Estimated by a model fitted to DFT

## HfO2 (Pca21), sulfur replacing an oxygen atom paired with a Sn_Hf substitution
ML-predicted HSE06 results
energy lowering upon pairing, S_O(+8) + Sn_Hf(0) → S_O–Sn_Hf(+8): 0.24 eV